Machine-learning estimates, not calculations

| Crystal | Symmetry | System | Functional | Result |
|---|---|---|---|---|
| 4H-silicon carbide | - | complex of the vanadium interstitial and a Si-on-C antisite | ML-estimated HSE06 | pair binding energy for (Si_C–vanadium_i)^{••} from Si_C^{×} + vanadium_i^{••} (energy released on pairing) 0.99 eV |
| zinc-blende InP | F-43m | Be-on-In substitution and substitutional Ga on the In site side by side | ML-predicted HSE06 | fixed-charge binding energy (q = -1) -0.06 eV |
| monoclinic ZrO2 | - | O_i defect directly beside a single P atom replacing O | ML-estimated HSE06 | binding energy of the pair in charge state -3 0.04 eV |
| zinc-blende GaAs | - | In occupying one Ga site adjacent to one Sn atom in place of a host Ga atom | ML-HSE06 | binding energy (positive if they attract) (between neutral defects) -0.02 eV |